Ru$_2$Cu$_6$Ga$_3$Zn$_3$Sc$_8$ (Fm-3m) by ML-r²SCAN -> bulk modulus B 110 GPa
Sr$_3$TeO$_4$Br$_2$ (Amm2) by ML-r²SCAN -> bulk modulus B 42.9 GPa
Hf3Ir2NiInSb2 (Imm2) by ML-r²SCAN -> bulk modulus B 154 GPa
Sn$_8$Sc$_3$O$_{15}$ (P-62m) by ML-r2SCAN+rVV10 -> bulk modulus B 72 GPa
MnRhSi (Pnma) by ML-r²SCAN -> bulk modulus B 166 GPa
Li3ScO3 (R-3) by ML-r2SCAN+rVV10 -> bulk modulus B 114 GPa
Y8Nb7VO32 (P2) by ML-r2SCAN+rVV10 -> bulk modulus B 153 GPa
Mo$_{12}$Zr$_{13}$Mg$_3$N$_{18}$ (Pm-3m) by ML-r²SCAN -> bulk modulus B 259 GPa